A fitted model's guesses for real and hypothetical materials:

Crystal, Symmetry, Case, Functional, Remark, Result
rhombohedral Ge (germanium), R-3m, dilute Mo impurity, ML-r2SCAN+rVV10, -, heat of solution from its element 2.09 eV
RuW on ZrO2, -, -, ML-r2SCAN meta-GGA, a learned potential made the glass, unrelaxed work of separation 2.64 J/m²
triclinic CaZnMn3Si5O15, P-1, -, ML-r2SCAN+U+rVV10, -, shear modulus 50 GPa
GaCoF7, P6522, -, ML-HSE06 hybrid DFT, -, predicted band gap 3.36 eV
orthorhombic BiNbO4 (bismuth orthoniobate), Pnna, -, ML-r2SCAN meta-GGA, -, static permittivity 48.3
R-3m RbLaO2(0001) on I-42m Cu2ZnGeS4(001), -, -, ML-r2SCAN+rVV10 with HSE06 band edges, -, valence offset (film less substrate) 0.74 eV
NRu7, P-6m2, "Ru migration by the vacancy mechanism, path: the easiest", ML-r2SCAN on a learned potential's paths, -, migration barrier 2.32 eV
C14H34Ga18AlOS4, P1, -, ML-r2SCAN+rVV10, -, predicted band gap 2.02 eV
glassy 46.6SiO2–26.9ZnO–22.8CaO–3.6P2O5 (mol%), -, -, ML-r2SCAN with HSE06's shift, a learned potential made the glass; this method failed a lab check, predicted Tauc gap 5.05 eV
Sr2NiO4, I4/mmm, -, ML-HSE06 hybrid DFT, -, predicted band gap 0.00 eV
tetragonal SrCaMnO4, I4mm, -, ML-r2SCAN+U+rVV10 and HSE06, -, static permittivity 24.5
orthorhombic K2AgAlSb2, Ibam, -, ML-HSE06 hybrid DFT, -, predicted band gap 0.92 eV
Ba2ZrO4(001) covered by Gd3NbO7(100), -, -, ML-r2SCAN+rVV10 with HSE06 band edges, 4f levels left out, valence offset (film less substrate) -0.21 eV
triclinic C16H16N4O3, P-1, -, ML-HSE06 hybrid DFT, -, predicted band gap 3.12 eV
rhombohedral Pd10Ir6O27, R3m, -, ML-r2SCAN meta-GGA, -, bulk modulus 196 GPa
(111) cubic PdAl3 surface, Pm-3m, -, ML-RPBE, -, adsorption energy of H by RPBE 0.07 eV
NaTa0.5Nb0.5O3/PbTiO3 on LaScO3(001), -, -, an ML model of a dielectric-dependent hybrid+SOC, this method failed a lab check, electron barrier from the first layer into the second -0.09 eV
(0001) rhombohedral LaNiAsO surface, R-3m, -, ML-RPBE, -, adsorption energy of CO by RPBE -0.63 eV
monoclinic AlGa3Si3N7, C2/c, -, ML-r2SCAN meta-GGA, -, hole mass 1.38 m_e
tetragonal TbAu2AlSn, P4/nmm, -, ML-HSE06 hybrid DFT, 4f levels left out, predicted band gap 0.00 eV
triclinic BaCoFe(AsO4)2, P-1, -, ML-r2SCAN+U, -, bulk modulus 73 GPa
GaAs/GaAs0.25P0.75 heterojunction grown on GaAs(110), -, -, ML-HSE06+SOC, this method failed a lab check, hole barrier from the first layer into the second 0.23 eV
orthorhombic C7H9CuIN, Amm2, -, ML-r2SCAN+rVV10, -, mean lattice thermal conductivity with one isotope of each element at 300 K by the Boltzmann equation in r2SCAN 1.51 W/(m K)
CaSnSO2, C2221, -, ML-r2SCAN+rVV10, -, energy of formation -2.07 eV/atom